None of the values below was calculated or measured; each is a machine-learned estimate of what the named method would yield. Some random noise has been added.

For the Be2GaV cluster in germanium (remark: all defects neutral), we find the surrogate HSE06 overall binding energy to be about 1.6 eV.
In the case of an interface holding 7.2 atoms of C per square nanometre between Bi(0001) and MoN-ended δ-MoN-type MoN(11-20) (remark: not checked against measurements), the relaxed work of separation (cost per unit area of detaching the film, with the impurity on the more favourable face) from surrogate r2SCAN is about 0.52 J/m2.
The surrogate HSE06 data give the neutral-pair binding energy (positive when the pair is more stable than its separate neutral parts) for the Na_i defect paired with an empty W lattice site at nearest-neighbour distance in bulk 2H-WSe2 as about 1.69 eV.
Surrogate r2SCAN | the Cu(001)/MgB2(10-11) (aluminium diboride structure) stack with Cl at 12.4 atoms per nm² between the layers (remark: not checked against measurements) | relaxed separation work (lower of the values for leaving the impurity on the film or on the substrate) | about 1.0 J/m²
Method: surrogate r2SCAN; property: dopant segregation energy; structure: the Sn_Ge substitutional defect at the plane of contact between TiCu2Al and Ge(111) (remark: an idealized interface); value: -0.2 eV.
The surrogate r2SCAN+rVV10 number for the relaxed work of separation of the Au(001)/IrO2(110) (rutile structure) boundary decorated with 12.5 atoms/nm² of H (remark: this method has passed no lab check, and failed one on pairs that react) is about 0.4 J/m2.
Turning to one Pd atom in an interstitial position at the Si(001) face beneath a layer of amorphous Tb2O3 (remark: an idealized interface; a learned potential made the glass), the surrogate r2SCAN segregation energy (minimum dopant energy over interface sites minus its energy within the semiconductor) amounts to -1.2 eV.
For a pair of adjacent defects in AlAs (F-43m) comprising Se at a site normally held by As and an interstitial F atom, the binding energy (cost of moving the two defects far apart, all species neutral) expected from surrogate HSE06 is about 2.1 eV.
Our surrogate HSE06 estimate of the cluster binding energy (isolated neutral vacancy and dopants minus the neutral cluster) for a vacancy whose nearest neighbours include three Zn and one P in silicon is 6.88 eV.
With exchange and correlation described by surrogate r2SCAN, the work of separation for Bi(0001) bonded to Mo2C(111) (ζ-Fe2N structure) with 5.4 atoms of N per square nanometre in between (remark: not checked against measurements) is 0.4 J/m².
When an extra S atom between lattice sites and Li substituting for Ge side by side in SiGe, ordered as zinc blende (the real alloy is random) is treated with surrogate HSE06, the binding energy (cost of moving the two defects far apart, all species neutral) is 3.1 eV.
Applied to SiGe (F-43m) containing a single Zn interstitial and a single Nb atom replacing Ge as nearest neighbours, surrogate HSE06 gives the complex binding energy (sum of the two neutral formation energies minus that of the neutral pair) as about 1.09 eV.
Within surrogate r2SCAN, the segregation energy for Al substituting for Si at the boundary between SiGe3(001) and a film of amorphous Ta0.8Zr0.2O2.4 (remark: an idealized interface; a learned potential made the glass) comes to -0.5 eV.
The relaxed separation work (lower of the values for leaving the impurity on the film or on the substrate) for fluorite-type PbF2(111) covered first with 5.5e14 atoms/cm² of S and then with V(110) (remark: not checked against measurements), according to surrogate r2SCAN, is about 0.82 J/m².
Question: For the Ga vacancy and W on the Ga sublattice on neighbouring sites in GaSb (F-43m), what is the pairing energy (isolated neutral defects minus neutral pair, positive if bound) in surrogate HSE06? Answer: 0.3 eV.
With surrogate HSE06, the neutral-state binding energy for a single Cl atom replacing Se next to F occupying one Se site in bulk 2H-WSe2 is 0.75 eV.
